# Predictions of a model fitted to DFT for known or invented materials (not calculations)

compound	space group	theory	remark	result
CaZn5Fe4Ni2Ru	P-6m2	ML-r2SCAN	-	estimated bandgap 0.0 eV
ordered Sr$_{0.8}$Ca$_{0.2}$O	R$\bar{3}$m	ML-r2SCAN+rVV10	-	effective hole mass 1.8 m0
(0001) AsC$_2$GeNb$_4$ surface	P$\bar{6}$m2	ML-r2SCAN	-	surface formation energy 1.9 J/m^2
monolayer SnO on Pd(111)	-	ML-r2SCAN+rVV10 with HSE06 band edges	this method failed a lab check	n-type barrier height 1.9 eV